These calculated values have been blurred a little, so none is exact.

If approximate DFT-r2SCAN is used for Nb-vacancy-assisted migration of Nb-site Ge in bcc Nb (Im-3m), the resulting vacancy formation energy is about 2.8 eV.
Checked the approximate DFT-r2SCAN vacancy formation energy for Ti-vacancy-assisted migration of Ti-site Si in hcp Ti (P6_3/mmc) and got 2.6 eV.
The approximate DFT-r2SCAN data give the vacancy formation energy for Ir-vacancy-assisted migration of Ir-site Mo in fcc Ir (Fm-3m) as about 1.3 eV.
Next is Al-vacancy-assisted migration of Al-site Pt in fcc Al (Fm-3m), where approximate DFT-r2SCAN puts the vacancy formation energy at about 0.79 eV.
Based on approximate DFT-r2SCAN, the vacancy formation energy for Al-vacancy-assisted migration of Al-site Pd in fcc Al (Fm-3m) is estimated at about 1.25 eV.
For Rh-vacancy-assisted migration of Rh-site Al in fcc Rh (Fm-3m), the vacancy formation energy expected from approximate DFT-r2SCAN is about 1.80 eV.
In the case of Ru-vacancy-assisted migration of Ru-site Si in hcp Ru (P6_3/mmc), the vacancy formation energy from approximate DFT-r2SCAN is about 2.94 eV.
